Predictions of a model fitted to DFT for known or invented materials (not simulated directly):

## Nb3Ge on GaN(10-10)
ML-DFT-r2SCAN results
specific interfacial energy: 1.14 J m-2

## P63/mmc NbSe2(0001) on R-3m Bi(01-12)
ML-r2SCAN+rVV10 results
remark: this method failed a lab check
ideal work of separation (W_sep): 0.53 J m-2

## Si0.8125Ge0.0625Sn0.125/Si (substrate: Si0.75Ge0.25(001))
ML-HSE06 with spin–orbit coupling results
remark: this method failed a lab check
conduction band offset (Si relative to Si0.8125Ge0.0625Sn0.125): -0.14 eV

## hexagonal Rh-Al compound Rh2Al5 (space group P63/mmc)
ML-DFT-r2SCAN results
average linear thermal expansivity at T = 300 K: 8.7 ppm/K

## tetragonal samarium bismuth oxide (Sm2BiO2) (space group I4/mmm)
ML-DFT-HSE06 results
remark: 4f levels left out
predicted band gap: 0.00 eV

## Au(111)/single-layer SnSe
ML-r2SCAN+rVV10 with HSE06 band edges results
remark: this method failed a lab check
Schottky barrier height for electrons: 1.02 eV

## Bi3Ni on amorphous HfO2 with 2 O/nm² between them
ML-DFT-r2SCAN results
remark: a learned potential made the glass
unrelaxed work of adhesion: 1.14 J m-2

## tetragonal lithium thorium antimonide (LiThSb2) (space group P4/nmm)
ML-DFT-r2SCAN results
shear modulus G: 33.2 GPa

## I4/mcm Ta2Ni(211) on Im-3m K(100)
ML-r2SCAN+rVV10 results
remark: this method failed a lab check
ideal work of separation (W_sep): 1.23 J m-2

## tetragonal lithium cobalt telluride (Li6CoTe4) (space group P-4m2), (102) surface plane
ML-DFT-r2SCAN results
E_surf: 0.32 J m-2

## monoclinic CrPO4 (space group C2/m)
ML-r2SCAN+U and HSE06 results
electronic part of the relative permittivity (εel): 3.37

## orthorhombic Ac2NBr3 (space group Ibam), (121) surface plane
ML-r2SCAN+rVV10 results
E_surf: 0.46 J m-2

## C18H18CuN8O16 (space group P-1)
ML-r2SCAN+rVV10 results
effective hole mass: 21.5 m₀

## tetragonal holmium rhodium germanide (HoRh2Ge2) (space group I4/mmm)
ML-DFT-r2SCAN results
formation energy per atom: -0.95 eV/atom

## triclinic Ag2Te3Ga2S2Cl6 (space group P-1), (01-1) surface plane
ML-DFT-r2SCAN results
ionisation energy: 6.21 eV

## MnSnF4 (space group Pmn21)
ML-DFT-HSE06 results
electronic part of the relative permittivity (εel): 2.82